# Learned estimates of DFT results for real and hypothetical materials (not calculations)

Task: estimate the ML-r2SCAN meta-GGA result for the (110) surface of Ni2RhP (I-4).
Answer: work function 4.88 eV

Q: What does ML-HSE06 hybrid DFT give for Li2CdTiTe2O2 (C2)?
A: The predicted band gap is 2.01 eV.